Within ML-r²SCAN+rVV10, Cs2CuCrSe4 (Fddd, orthorhombic) is found to have a minimum unscreened plasma frequency of 0.34 eV.
Within ML-r2SCAN meta-GGA, Zn2CuAl3 (R-3m) is found to have an interband contribution to ε_2 at 0.5 eV of 137.